Estimated by a model fitted to DFT

| formula | space group | case | method | remark | result |
|---|---|---|---|---|---|
| monoclinic HfO2 | - | N in place of one O atom paired with Te at an O site | surrogate HSE06 | - | binding energy associated with N_O(+1) + Te_O(+2) → N_O–Te_O(+3) 2.43 eV |
| GaN | P63mc | interstitial Mo atoms [+4], wurtzite | surrogate r2SCAN | - | migration enthalpy 1.7 eV |
| diamond cubic Si | Fd-3m | extra Cr atom between lattice sites next to an extra Fe atom between lattice sites | surrogate HSE06 | shallow levels aren't counted | thermodynamic charge transition level (+1/0) from the valence band 1.03 eV |
| 4H-SiC | P63mc | tin replacing a silicon atom paired with a vacant carbon site | ML-HSE06 | - | binding energy for Sn_Si(0) + v_C(-2) → Sn_Si–v_C(-2) 1.71 eV |
| bixbyite In2O3 | Ia-3 | Be on In's site next to Be on In's site | surrogate HSE06 | - | binding energy of the -2 complex -0.27 eV |
| GaAs | F-43m | Ta(Ga) diffusing via V(Ga) carrying total charge -1, zinc-blende | ML-r2SCAN | - | activation energy for migration 2.02 eV |
| θ-Al2O3 | - | Te_O substitution beside selenium substituting for oxygen | ML-HSE06 | - | neutral binding energy 0.35 eV |
| wurtzite ZnO | - | B_Zn-Mn_Zn complex | ML-HSE06 | - | binding energy of the +1 complex 0.18 eV |
| diamond | - | nearest-neighbour pair of Mn at an interstitial site and the Be-on-C substitution | estimated HSE06 | - | charge-neutral pair binding energy 7.68 eV |
| bulk 2H-WSe2 | - | Ca_W substitutional defect and one Si atom in place of a host W atom side by side | ML-HSE06 | shallow levels aren't counted | E(-2/-3) − E_VBM 1.32 eV |
| rock-salt MgO | - | F interstitial with Ni substituting for Mg as its nearest neighbour | ML-estimated HSE06 | - | binding energy when E_F lies at mid-gap 0.28 eV |
| zinc-blende AlAs | - | Ca on interstitial sites in charge state +2 | surrogate r2SCAN | - | migration barrier 1.56 eV |
| cubic BN | - | complex of an extra H atom between lattice sites and an extra Be atom between lattice sites at nearest-neighbour separation | ML-predicted HSE06 | shallow levels aren't counted | ε(+3/+1) above the valence band maximum 1.68 eV |
| baddeleyite (ZrO2) | - | F_O-Co_i pair | estimated HSE06 | - | fixed-charge binding energy for F_O(+1) + Co_i(+2) → F_O–Co_i(+3) -0.39 eV |
| Hf0.5Zr0.5O2 in hafnia's polar orthorhombic form, with Hf and Zr in alternate (001) planes | - | Sc occupying one Hf site next to Li substituting for Hf | estimated HSE06 | shallow levels aren't counted | thermodynamic -2/-4 level above the valence band 1.93 eV |
| wurtzite AlN | - | complex of Cd replacing an Al atom and substitutional P on the N sublattice | surrogate HSE06 | - | association energy for Cd_Al(0) + P_N(0) → Cd_Al–P_N(0) 1.1 eV |
| α-quartz SiO2 | P3221 | carbon replacing an oxygen atom next to zinc replacing a silicon atom | surrogate HSE06 | shallow levels aren't counted | ε(+2/+1) above the valence band maximum 2.67 eV |
| hexagonal GeO2 | - | S substituting for O next to Si substituting for Ge | estimated HSE06 | - | binding energy (positive if they attract) (S_O(+1) + Si_Ge(0) → S_O–Si_Ge(+1)) -0.21 eV |